Ga2HgSn [Cmcm], (170) surface | ML-DFT (r2SCAN) | work function Φ: 4.2 eV
Sr4Tc5Au15 [R-3m], (01-12) surface | ML-DFT (r2SCAN) | work function Φ: 3.9 eV
Pd7Se4 [P21212], (001) surface | ML-r2SCAN+rVV10 | work function Φ: 5.1 eV
ZrCo2Al5 [I4/mmm], (101) surface plane | ML-DFT (r2SCAN) | work function Φ: 4.5 eV
In2SbTe5 [I4/mmm], (111) surface plane | ML-DFT (r2SCAN) | work function Φ: 4.8 eV
Th2In [I4/mcm], (101) surface plane | ML-DFT (r2SCAN) | work function Φ: 3.3 eV
Sr3Pd3Ga8 [Immm], (100) surface plane | ML-r2SCAN+rVV10 | work function Φ: 3.8 eV
ScPd6Sn2 [C2/m], (11-1) surface | ML-DFT (r2SCAN) | work function Φ: 4.3 eV
double perovskite Ba2ZnReO6, (111) surface plane | ML-DFT (r2SCAN) | work function Φ: 2.6 eV
RhPd2Te2 [Ibam], (011) surface plane | ML-DFT (r2SCAN) | work function Φ: 4.7 eV
SiGeRu15W15 [Pm-3m], (221) surface | ML-DFT (r2SCAN) | work function Φ: 4.6 eV
Ca5Y2In [I4/mcm], (101) surface | ML-DFT (r2SCAN) | work function Φ: 2.8 eV